crystal	space group	functional	result
LaPtAl5	P4/mmm	ML-DFT (r2SCAN)	mean imaginary part of the interband dielectric function from 800 to 2500 nm 22.0
Rb3TiF6	P-1, #2	ML-r2SCAN+U shifted to the HSE06 gap	ideal solar cell efficiency for a 0.5 μm thick absorber with direct absorption only 0.0 %